Machine-learning estimates, not calculations

Compound & Symmetry & System & Method & Binding energy of the complex for $\mathrm{Ba_{Hf}}$[2-] + $\mathrm{H_{i}}$[-] ⇌ ($\mathrm{Ba_{Hf}}$-$\mathrm{H_{i}}$)[3-] (positive means attraction) [eV] \\
\hline
o-HfO$_2$ & Pca2$_1$, no. 29 & H-Ba pair ($\mathrm{H_{i}}$–$\mathrm{Ba_{Hf}}$) & ML-predicted DFT-HSE06 & 0.48 \\